Properties predicted by machine learning (not simulated directly).

ML-HSE06 + spin-orbit coupling run on junction between InGaAs (50% In) and In0.1875Al0.25Ga0.5625As, strained to InP (110) (remark: this method failed a lab check) finished: hole barrier from the first layer into the second = 0.0 eV